formula, symmetry, case, theory, remark, result
melt-quenched amorphous Si0.51Sc0.42Ti0.07O1.09N0.467, -, -, ML-HSE06, a learned potential made the glass, predicted E_g including tail states 3.63 eV
LuIrSi, P-62m, "neutral Lu vacancy, Lu-rich", ML-r2SCAN, -, formation enthalpy 3.95 eV